These calculated values have been blurred a little, so none is exact

{"formula": "bixbyite yttrium oxide", "case": "Si(Y)-Si(Y) pair", "xc": "approximate HSE06 hybrid DFT", "transition level above valence band (+3/+2) [eV]": 0.85}
{"formula": "ordered Hf0.5Zr0.5O2", "sg": "Pc, #7", "case": "F(O)-F(O) pair, ordered alloy", "xc": "approximate HSE06 hybrid DFT", "transition level above valence band (+2/-2) [eV]": 5.1}
{"formula": "monoclinic ZrO2", "sg": "P21/c", "case": "Cl on O's site next to a vacancy of O", "xc": "approximate HSE06 hybrid DFT", "transition level above valence band (+1/0) [eV]": 5.01}
{"formula": "4H-SiC", "sg": "P63mc", "case": "P on C's site next to S on C's site", "xc": "approximate HSE06 hybrid DFT", "transition level above valence band (+3/+2) [eV]": 2.34}